Surrogate-model predictions

Calculations on La(0001) (P63/mmc) deposited on Cr5B3(112) (I4/mcm) with estimated r2SCAN+rVV10 yield a work of separation of 3.47 J/m².

With estimated r2SCAN+rVV10, we obtain for Si3N4(10-10) (P31c) deposited on MoO3(100) (Pnma) a work of separation of 1.32 J/m².

Calculations on P63/mcm Zr5Al3C(0001) on P63/mcm Y5Si3(0001) with estimated r2SCAN+rVV10 yield a work of separation of 2.69 J/m².

Calculations on MoSi2(001) (I4/mmm) deposited on Nb3Si2(100) (P4/mbm) with estimated r2SCAN+rVV10 yield a work of separation of 3.74 J/m².